These calculated values have been blurred a little, so none is exact.

In approximate r²SCAN, the lowest energy found relative to the nearest pair (charge +1, 4.54 Å apart) associated with the C–As complex (C_{Ga}–As_{N}) in wurtzite gallium nitride (P63mc, No. 186) (remark: As_N–C_Ga(+1) can rearrange into a lower defect; As_N–C_Ga can rearrange into a lower defect) is 1.58 eV.
The binding energy (positive if they attract) (Hf_Al(+1) + Sr_La(-1) → Hf_Al–Sr_La(0)) for Hf on Al's site next to Sr on La's site in rhombohedral LaAlO3 (R-3c), according to approximate PBE0, is about 0.37 eV.
Approximate HSE06 transition level above valence band (+1/0) for the F–Ga complex (F_{i}–Ga_{Si}) in 4H-silicon carbide (P63mc, No. 186) (remark: at or just beyond a band edge in HSE06): -0.3 eV.
[approximate r²SCAN] The segregation energy per defect for the W Σ5(310) GB with interstitial Cl (site 1) and S substituting for W at the large-volume site in the 2× supercell is about -2.32 eV.
This section concerns the Zr–Hf complex (Zr_{Al}–Hf_{Al}) in wurtzite aluminum nitride (P63mc, No. 186), whose binding energy (positive if they attract) (Fermi level at the valence band's top) in approximate HSE06 is about -0.5 eV.
For the Sr–Si complex (Sr_{Hf}–Si_{Hf}) in monoclinic hafnium oxide (remark: some electrons of Si_Hf–Sr_Hf(-4) may be the host's own), approximate HSE06 gives the transition level below conduction band (-2/-4) as 0.56 eV.
Approximate r2SCAN+rVV10 with HSE06 band edges puts the valence offset (film less substrate) for ThNiSn(110) with a NaLuS2(10-14) overlayer at about -2.1 eV.
For the Si–Sc complex (Si_{Hf}–Sc_{Hf}) in ordered Hf0.5Zr0.5O2 (Pc, No. 7, ordered alloy) (remark: some electrons of Sc_Hf–Si_Hf(-2) may be the host's own), we find the approximate PBE0 binding energy (positive if they attract) (Sc_Hf(-1) + Si_Hf(-1) → Sc_Hf–Si_Hf(-2)) to be about 0.3 eV.
Checked the approximate r2SCAN+rVV10 with HSE06 band edges conduction offset (film less substrate) for Mg2V2O7(001) with a ZnTe(110) overlayer and got 1.1 eV.
The entry for a β-Ga2O3/β-AlGaO3 heterostructure, strained to β-AlGaO3 (010) records the approximate dielectric-dependent hybrid + spin-orbit coupling electron barrier from the first layer into the second as 1.40 eV.
